crystal, symmetry, theory, estimated Eg [eV]
RbYBaCl6, P-31c, ML-hybrid DFT (HSE06), 6.76